Machine-learning estimates, not calculations

ML-r²SCAN+rVV10 gives MoS₂(0001) (R3m)/MgSiN₂(010) (Pna2₁) a work of separation of 0.39 J/m².